Values estimated by a neural network for known or invented materials:

We ran ML-r²SCAN on dititanium carbide (I4₁/amd) and found that its compression modulus is 173 GPa. We ran ML-r²SCAN on Pd3Co on amorphous HfO2 (remark: a learned potential made the glass) and found that its unrelaxed W_sep is 1.38 J/m².